Estimates for ideal, clean interfaces

{"compound": "orthorhombic YSi(001)/orthorhombic Pt2Ge3(100) junction", "method": "surrogate r2SCAN+rVV10", "work of separation per unit area [J m-2]": 2.8}
{"compound": "cubic BaNbO3(111)/monoclinic Nb2O5(100) junction", "method": "surrogate r2SCAN+rVV10", "remark": "this method failed a lab check: work of separation", "work of separation per unit area [J m-2]": 3.2}